Estimates, from a fitted model

Columns: ML-estimated band gap [eV]; ML-estimated static dielectric constant
Ag₂Ge₀.₉₇Si₀.₀₃S₃ = 2.03 10.0
SmBiFe2O6 = 1.84 39.9
Cs₂SBr₆ = 2.19 7.5
Tb2SeS2 = 2.52 14.5
FePSe = 0.29 28.7
LiGaSe₀.₅S₁.₅ = 3.73 7.8
Nd₂CuTlSe₄ = 1.43 19.4
BaLi1.9Ag0.1SnS4 = 2.94 10.4
Cu₈Si₀.₂₅Ge₀.₇₅S₆ = 1.53 12.0
Cu₁.₉₆Cd₀.₉₉Ge₀.₂₂₄Sn₀.₀₅₆P₀.₇₄Se₄ = 1.57 11.7
In₁.₉Se₃Ga₀.₁ = 1.80 12.6
I4₁md As₀.₅P₀.₅RhO₄ = 2.04 8.4
Bi4I4O27Se2V2 = 2.98 22.3
Rb₂Ba₃Sn₂Se₈ = 2.16 10.6
Ca₀.₉₂Sn₀.₀₈S₃ = 2.31 11.0
Sr₃Bi₁.₀₆N₀.₉₇O₀.₀₄Se₀.₀₁ = 0.87 25.6